Approximate values from a learned model (not first-principles results):

| Crystal | Method | Remark | Formation energy [eV/atom] |
|---|---|---|---|
| amorphous Ta₀.₉₇Al₀.₀₃O₂.₄₇ | ML-r2SCAN+rVV10 | a learned potential made the glass | -3.0 |
| amorphous Y₀.₇₇S₀.₂₃ (ρ = 2.707 g/cm³) | ML-r2SCAN+rVV10 | a learned potential made the glass | -0.8 |
| amorphous C21H38Ba25Ti16 at 2.180 g/cm³ | ML-r2SCAN+rVV10 | a learned potential made the glass | -0.5 |
| amorphous silicon aluminum strontium oxynitride (Al/(Si+Al+Sr) = 0.23, Sr/(Si+Al+Sr) = 0.19, N/(N+O) = 0.4) | ML-r2SCAN+rVV10 | a learned potential made the glass | -2.3 |
| amorphous Bi₀.₄As₀.₂₃Se₀.₃₇ | ML-r2SCAN+rVV10 | a learned potential made the glass | -0.2 |
| amorphous Hf66Lu34 oxynitride with 29% N | ML-r2SCAN+rVV10 | a learned potential made the glass | -3.1 |
| amorphous Ni72Ta25Si3 | ML-r2SCAN | a learned potential made the glass | -0.2 |
| amorphous Ta₀.₄₇Ca₀.₃₅La₀.₁₈O₁.₇₉ | ML-r2SCAN+rVV10 | a learned potential made the glass | -3.3 |
| amorphous Ta34Sc34Ti32 oxide | ML-r2SCAN+rVV10 | a learned potential made the glass | -3.4 |
| amorphous Zr₀.₇₄Al₀.₂₆O₁.₈₇ | ML-r2SCAN+rVV10 | a learned potential made the glass | -3.6 |
| amorphous Si57Fe25Zr18 oxynitride with 50% N | ML-r2SCAN+rVV10 | a learned potential made the glass | -1.9 |
| amorphous Pb45Sn19In19W17 oxide | ML-r2SCAN+rVV10 | a learned potential made the glass | -1.8 |